Estimates for ideal, clean interfaces

surrogate r²SCAN+rVV10 predicts that CoGe2(110) on Sn(100) has a work of interfacial separation of 2 J m-2.

surrogate r²SCAN+rVV10 predicts that InTe(111) on Bi4Te3(10-14) (remark: this method failed a lab check: work of separation) has a work of interfacial separation of 0.8 J m-2.